{"compound": "TlAg3S2", "space_group": "No. 3", "method": "ML-r2SCAN meta-GGA", "electron effective mass m_n* (density of states) [mₑ]": 0.55}
{"compound": "zinc oxide (11-20) (P63mc)/gadolinium scandate (100) (Pnma)", "method": "ML-r2SCAN+rVV10", "interfacial dipole energy [eV]": 0.45}
{"compound": "NbAsO4", "space_group": "No. 2", "method": "ML-r2SCAN shifted to the HSE06 gap", "optical birefringence at 589 nm": 0.155}
{"compound": "Zr3Sc11GaCo6C6", "space_group": "No. 107", "method": "ML-r2SCAN meta-GGA", "unsigned degree of spin polarisation at E_F [%]": 1.2}
{"compound": "Sr6YSc(BO3)6", "space_group": "R-3", "method": "ML-r2SCAN meta-GGA", "volumetric mass density [g/cc]": 4.19}
{"compound": "CuZnGaSe3", "space_group": "No. 8", "system": "neutral V_Se", "method": "ML-r2SCAN+rVV10", "change in net magnetic moment per vacancy [μB]": 0.002}
{"compound": "Cu2HgGeTe4", "space_group": "Pmn21", "method": "ML-r2SCAN meta-GGA", "largest thin-film piezoelectric coefficient e_31,f [C/m²]": 0.138}
{"compound": "YPtGa6", "space_group": "P4/mmm", "method": "ML-r2SCAN meta-GGA", "v_F,rms [×10⁵ m/s]": 8.4}
{"compound": "La7Al6Ga8Ir6Pt2", "space_group": "P-4m2", "method": "ML-r2SCAN meta-GGA", "DOS at the Fermi level [per eV per atom]": 0.567}
{"compound": "Sr7Al2Se9", "space_group": "No. 149", "method": "ML-r2SCAN+rVV10 and r2SCAN", "effective LO phonon energy ħω_LO [meV]": 21.9}
{"compound": "AgNiCr2O4", "space_group": "No. 187", "method": "ML-r2SCAN meta-GGA", "estimated minimum direct energy gap [eV]": 1.26}
{"compound": "Li3Cr7O19", "space_group": "No. 69", "method": "ML-r2SCAN+U", "hole effective mass along c [mₑ]": 15.7}